Within ML-r2SCAN+U+rVV10, thallium titanium iodide (TlTiI₃) [C2/c] is found to have a m_h of 4.9 mₑ. The neutral V_Se defect in magnesium selenide [F-43m] (in the selenium-rich limit) was studied in ML-r2SCAN+rVV10, where its defect formation enthalpy ΔH_f equals 4.59 eV. cubic In₂O₃(110) with a δ-Ni₂Si(100) overlayer was studied in ML-r2SCAN+rVV10 with HSE06 band edges (remark: this method failed a lab check), where its Schottky barrier height for electrons equals -0.22 eV. Zr₃BP [Cmcm] was studied in ML-r²SCAN, where its electrical resistivity at 300 K equals 41.4 μΩ·cm. Sr₂₄As₁₅XeBr₅ [P-1] was studied in ML-r2SCAN+rVV10, where its heat of formation equals -1.59 eV/atom. A (01-1) slab of palladium hafnium nitride (Pd₈Hf₃₃N₃₀) [P-1] was studied in ML-RPBE, where its E_ads(C) from RPBE equals 2.12 eV. Within ML-r²SCAN, zirconium cobalt tin germanide (Zr₂Co₂SnGe) [Pm] is found to have a m_e* of 2.15 mₑ. C₁₄H₇N₃O₆ [P2/c] was studied in ML-HSE06, where its predicted band gap equals 2.84 eV. Within ML-r2SCAN+rVV10 with HSE06 band edges, the cubic K₂SiF₆(111)/4H SiC(10-10) heterojunction is found to have an E_v(K₂SiF₆) - E_v(SiC) of -5.16 eV. Within ML-r²SCAN, Ta2Cr2C3 [Pc] is found to have an electrical resistivity at 300 K of 74 μΩ·cm. Within ML-r2SCAN+rVV10 with HSE06 band edges, Fm-3m NdSe(100) on R3m RbIO3(11-20) (remark: this method failed a lab check; 4f levels left out) is found to have a Schottky barrier height for electrons of 0.77 eV. ErH2 on InP(001) was studied in ML-r2SCAN with HSE06 band edges (remark: this method failed a lab check; 4f levels left out), where its Schottky barrier height for electrons equals 0.05 eV. Within ML-r2SCAN+rVV10, PtSe₂₆P₂₇ [P1] is found to have a predicted band gap of 0.47 eV. Within ML-HSE06 with spin–orbit coupling, Al0.6875Ga0.3125As/In0.3125Ga0.6875As on GaAs(110) (remark: this method failed a lab check) is found to have an E_c(In₀.₃₁₂₅Ga₀.₆₈₇₅As) - E_c(Al₀.₆₈₇₅Ga₀.₃₁₂₅As) of -0.50 eV. Within ML-r2SCAN with hybrid band edges, a-Ba₀.₅Y₀.₅O₁.₂₇N₀.₃₂/4H-SiC (remark: a learned potential made the glass; this method failed a lab check) is found to have a conduction band discontinuity (barrier for electrons) of -0.26 eV. iridium indium boride (Ir₃In₃B) [P-62m] was studied in ML-r2SCAN+rVV10, where its heat of formation equals -0.27 eV/atom. (Pm,Tb)O_x-inserted amorphous SiO₂/HfO₂ (inserted cations: 50% Pm, 50% Tb) was studied in ML-r²SCAN (remark: a learned potential made the glass; this method failed a lab check; the HfO2 is largely crystalline), where its threshold-voltage change (ΔV_TH) equals -0.488 V. Within ML-r²SCAN, intermetallic Mo₃Pd₂(10-17) surface [R-3m] is found to have a work function of 4.53 eV. Within ML-r2SCAN+rVV10 with HSE06 band edges, Pt(001) on ZnWO4(010) (wolframite structure) is found to have a Schottky barrier height for electrons of 1.19 eV. intermetallic Ca₃La₂Pd₂(100) surface [C2/m] was studied in ML-r²SCAN, where its surface energy γ equals 0.61 J/m^2. Within ML-HSE06 with spin–orbit coupling, In0.4375Ga0.5625As0.875P0.125/In0.75Ga0.25As0.1875P0.8125 on InP(001) (remark: this method failed a lab check) is found to have an E_c(In₀.₇₅Ga₀.₂₅As₀.₁₈₇₅P₀.₈₁₂₅) - E_c(In₀.₄₃₇₅Ga₀.₅₆₂₅As₀.₈₇₅P₀.₁₂₅) of 0.20 eV. Within ML-r²SCAN, the neutral V_O defect in strontium lanthanum oxide (Sr₃LaO₄) [C2/m] (in the oxygen-rich limit) is found to have a defect formation enthalpy ΔH_f of 6.95 eV. Within ML-r2SCAN+rVV10 with HSE06 band edges, 1L-WSSe (Se side down) on a graphite electrode (remark: this method failed a lab check) is found to have a Schottky barrier height for electrons of 1.21 eV. LuScSiO₅ [P2₁/c] (temperature: 300) was studied in ML-r²SCAN, where its isotopically pure average lattice thermal conductivity at room temperature (r2SCAN, BTE) equals 5.7 W/mK.